Predictions of a model fitted to DFT

[ML-HSE06] Sr16Ti7IrO31F [P4mm], (0 0 1) surface, from the bulk band edges: ionisation energy = 3.36 eV
[ML-r2SCAN] CuGa2PN4 [Pmn2_1], (1 1 0) surface: ionisation energy = 4.92 eV
[ML-r²SCAN+rVV10] Fm-3m Li2Te(111) on Fddd TiSi2(001) (remark: this method failed a lab check): W_sep = 0.76 J/m2
[ML-HSE06] Mg3WO6 [R-3], Cr substitutional on Mg (Cr_Mg) (remark: further charges may be stable): (+/0) CTL above the VBM = 3.93 eV
[ML-r²SCAN+rVV10] Cs6MnTaS8 [P-43m]: ΔE_f = -1.29 eV atom⁻¹
[ML-PBEsol] CuSbGe [F-43m]: shear modulus G = 12.9 GPa
[ML-r2SCAN] Co2SiSnSb2 [P4/nmm]: K_0 = 117 GPa
[an ML model of the study of adsorption in HSE06+D4 (starting from r²SCAN's structures)] Pd2PAs [P2_1/m], (0 0 1) surface: energy of adsorption of hydrogen from D4-corrected HSE06 = -0.25 eV
[ML-LDA] RbZr3PC7 [I-4m2], (001) surface: work function = 1.71 eV
[ML-r²SCAN+rVV10] CoSi(111)/RbF(100) junction (remark: this method failed a lab check): W_sep = 0.70 J/m2
[ML-rVV10] Y5In2Ga2Bi4As2 [P1]: estimated band-gap energy = 0.00 eV
[ML-r²SCAN with HSE06 band edges] HfOs on Ge(110) (remark: this method failed a lab check): n-type barrier height = 0.43 eV
[ML-r²SCAN+rVV10 with HSE06 band edges] Bi(0001) on top of PbF2(110): n-type barrier height = 2.53 eV
[ML-r2SCAN] Pd3In gate electrode on ZrO2 (remark: a learned potential made the glass; this method failed a lab check): EWF = 4.54 eV
[ML-r²SCAN+rVV10] Fd-3m ZnGa2O4(111) on Fd-3m YRh2(111) (remark: this method failed a lab check): W_sep = 4.35 J/m2
[ML-r2SCAN] amorphous Al64As36 oxide (remark: a learned potential made the glass): estimated electronic gap counting tail states = 3.68 eV
[ML-r2SCAN] Ti3Mn7Co14Ni7N11 [R-3m]: estimated band-gap energy = 0.00 eV
[ML-r²SCAN+rVV10] Sr3Ce2HfP6 [C2/m]: K_0 = 72 GPa
[ML-r²SCAN+rVV10] Ba7Mg9CdGe7Se31 [P2_1/m]: hole mass = 1.86 mₑ
[ML-r²SCAN+rVV10] amorphous Te69Pd31 (mass density 2.449 g cm⁻³) (remark: a learned potential made the glass): E-modulus = 37.7 GPa
[ML-r2SCAN] LaSiAsP2 [Pna2_1]: m_e* = 0.46 mₑ
[ML-PBEsol] Th2C2Se [C2/c]: electron-phonon resistivity at 300 K = 61 uOhm cm
[ML-HSE06] Hf5Te4Se6 [I4_1]: estimated band-gap energy = 0.60 eV
[ML-r2SCAN] TbHfSb2Pd2Pt2 [P4/nmm], (1 0 0) surface: work function = 4.19 eV